Compound & Method & Remark & Metal gate effective work function [eV] \\
\hline
interface between crystalline Ti3MoN4 and HfSiO4 & ML-r²SCAN & a learned potential made the glass; this method failed a lab check & 4.00 \\
crystalline RuAl on amorphous HfSiO4 & ML-r²SCAN & a learned potential made the glass; this method failed a lab check & 4.49 \\
interface between crystalline Hf3AlC4 and Al2O3, with 7 interfacial O atoms per nm² & ML-r²SCAN & a learned potential made the glass; this method failed a lab check & 4.18 \\
interface between Ga3Cr and ZrO2 & ML-r²SCAN & a learned potential made the glass; this method failed a lab check & 3.92 \\
interface between crystalline Hf3ZrN4 and SiO2 & ML-r²SCAN & a learned potential made the glass; this method failed a lab check & 4.66 \\
interface between largely disordered BeIr and Al2O3 & ML-r²SCAN & a learned potential made the glass; this method failed a lab check & 4.58 \\
crystalline TaZrC2 on amorphous Al2O3 & ML-r²SCAN & a learned potential made the glass; this method failed a lab check & 3.80 \\
interface between AuBa and HfO2, with 4.5 interfacial O atoms per nm² & ML-r²SCAN & a learned potential made the glass; this method failed a lab check & 3.69 \\
interface between Ca3Ir and HfO2, with 2 interfacial O atoms per nm² & ML-r²SCAN & a learned potential made the glass; this method failed a lab check & 3.33 \\
interface between Ir3Cu and HfO2 & ML-r²SCAN & a learned potential made the glass; this method failed a lab check & 4.57 \\
interface between crystalline MoN and HfSiO4 & ML-r²SCAN & a learned potential made the glass; this method failed a lab check & 4.38 \\
interface between PbTa and HfO2 & ML-r²SCAN & a learned potential made the glass; this method failed a lab check & 4.23 \\